Machine-learning estimates, not calculations

We ran estimated HSE on the Li-N pair (Li(Mo)–N(S)) in 2H-molybdenum disulfide in P6_3/mmc and found that its binding energy of the complex (positive = bound) for neutral pair from neutral constituents is 0.74 eV.

When the Ca-W pair (Ca(In)–W(In)) in cubic indium phosphide in F-43m is calculated with estimated HSE (remark: shallow levels aren't counted), the (+1/0) defect level below the bottom of the conduction band is 0.38 eV.

When diffusion of interstitial vanadium in monoclinic hafnium oxide in P2_1/c (q=+3) is calculated with ML-r²SCAN, the migration barrier is 2.51 eV.

We ran ML-estimated HSE on the Be-Li pair (Be(Zr)–Li(Zr)) in baddeleyite (zirconia) and found that its binding energy of the complex (positive = bound) for (Be(Zr)-Li(Zr))^{-1} formed from Be(Zr)^{0} + Li(Zr)^{-1} is 1.56 eV.